Estimates for ideal, clean interfaces

P-3m1 Ge2Sb2Te5(0001) on Pnma GeS(001) by ML-r2SCAN+rVV10 => work per unit area to separate the interface into two free surfaces 0.2 J m⁻²
Y(0001) on Mo2N(100) (anti-anatase structure) by ML-r2SCAN+rVV10 (remark: this method has passed no lab check, and failed one on pairs that react) => reversible work per unit area to separate the interface into two free surfaces 2.9 J m⁻²